Surrogate-model predictions

{"compound": "α-Al2O3", "system": "nearest-neighbor pair of a Ni_i interstitial and a K atom at an interstitial site", "method": "estimated HSE06", "remark": "shallow levels aren't counted", "distance of the 0/-1 level below the conduction band [eV]": 0.54}
{"compound": "InGaZnO4", "space_group": "P2/m", "system": "extra K atom between lattice sites immediately neighbouring P substituting for Zn, an ordered alloy", "method": "ML-HSE06", "remark": "shallow levels aren't counted", "transition level below conduction band (+4/+2) [eV]": 1.02}
{"compound": "zinc-blende InP", "space_group": "F-43m", "system": "Re_In-Sn_In pair", "method": "estimated HSE06", "remark": "shallow levels aren't counted", "+2/+1 thermodynamic level below the CBM [eV]": 0.59}